Compound & Theory & Remark & Result \\
\hline
Hg0.0625Mg0.9375Se/In0.9375Ga0.0625As on MgS0.125Te0.875(001) & ML-HSE06 + SOC & this method failed a lab check & barrier height for electrons going from Hg0.0625Mg0.9375Se to In0.9375Ga0.0625As -1.18 eV \\
GaN/In0.25Al0.4375Ga0.3125N heterojunction, coherently strained to (0001)-oriented In0.125Ga0.875N & ML-HSE06 + SOC & this method failed a lab check & barrier height for electrons going from GaN to In0.25Al0.4375Ga0.3125N -0.14 eV \\
Si1−xGex (x = 0.6875)/Si1−xGex (x = 0.09375) heterojunction, coherently strained to (001)-oriented Si & ML-HSE06 + SOC & this method failed a lab check & barrier height for electrons going from Si0.3125Ge0.6875 to Si0.90625Ge0.09375 -0.22 eV \\
In0.1875Al0.125Ga0.6875N/AlN heterojunction, coherently strained to (10−10)-oriented GaN & ML-HSE06 + SOC & this method failed a lab check & barrier height for electrons going from In0.1875Al0.125Ga0.6875N to AlN 1.50 eV \\